Crystal, Symmetry, Case, Theory, Result
trimanganese silicide(0001) slab, P63/mmc, -, ML-RPBE, Ead of H using RPBE -0.66 eV
CNTi2(10-14) slab, R-3m, -, ML-r2SCAN, r²SCAN ΔE_ads(O) 0.05 eV
B4VW3(210) slab, Pm, -, ML-r2SCAN, r²SCAN adsorption energy of NH2 -0.84 eV
palladium dioxide(111) slab, Pa-3, -, ML-r2SCAN, r²SCAN ΔE_ads(S) -0.40 eV
SrCaZn3Ge5, Cmmm, (131) surface, ML-RPBE, Ead of Cl using RPBE -1.52 eV
In2LaRb4(110) slab, P42/mnm, -, ML-r2SCAN, r²SCAN ΔE_ads(C) 3.29 eV
HfSi2Ti(110) slab, P4/mmm, -, ML-r2SCAN, r²SCAN ΔE_ads(O) -1.41 eV
AlGaO2(112) slab, Immm, -, ML-RPBE, CH3 adsorption energy (RPBE) 0.64 eV
FeGa3Sc8(11-20) slab, P63mc, -, ML-r2SCAN, r²SCAN adsorption energy of H2O -1.22 eV
Au4Mn5Rh4Sn(001) slab, Pmmn, -, an ML model of the study of adsorption in HSE06 (starting from r2SCAN's structures), ΔE_ads(CO) at the HSE06 level -0.70 eV
C8Hf5Lu2Nb(110) slab, I4/mmm, -, ML-RPBE, CH3 adsorption energy (RPBE) 0.36 eV
C4HfMn4Ti(-111) slab, P-1, -, ML-RPBE, Ead of C using RPBE 1.76 eV
C2PSc2(110) slab, I4/mmm, -, ML-RPBE, Ead of H using RPBE -0.43 eV
AgLa3Mg(010) slab, Cmcm, -, ML-r2SCAN, r²SCAN ΔE_ads(N) -2.61 eV
B3Br2Ti6(131) slab, C2/m, -, ML-RPBE, CO adsorption energy (RPBE) -2.44 eV
B2O9W2(01-12) slab, R32, -, an ML model of the study of adsorption in HSE06 (starting from r2SCAN's structures), ΔE_ads(H2O) at the HSE06 level -1.05 eV
AuPd6V(100) slab, Fm-3m, -, an ML model of the study of adsorption in HSE06+D4 (starting from r2SCAN's structures), adsorption energy E_ads of OH calculated using HSE06 with the D4 dispersion correction -0.58 eV
Se4Ta5(110) slab, I4/m, -, ML-RPBE, Ead of H using RPBE 0.06 eV
LiHf10C2N7, P-4m2, (001) surface, ML-RPBE, Ead of H using RPBE -0.32 eV
MoNbTa2(110) slab, Fm-3m, -, "ML-BEEF-vdW, on RPBE's structures", BEEF-vdW-computed energy of adsorption for OOH 1.90 eV
V3Mn2Ru, P-3m1, (10-13) surface, an ML model of the study of adsorption in HSE06+D4 (starting from r2SCAN's structures), adsorption energy E_ads of H2O calculated using HSE06 with the D4 dispersion correction -0.92 eV
Ca4O6Ru(11-20) slab, R-3c, -, ML-r2SCAN, r²SCAN ΔE_ads(H) -0.58 eV
Al2SiTe(110) slab, I-42d, -, ML-r2SCAN, r²SCAN adsorption energy of NH3 -1.18 eV
CoMnPd2(111) slab, P4/mmm, -, an ML model of the study of adsorption in HSE06 (starting from r2SCAN's structures), ΔE_H* (HSE06) -0.58 eV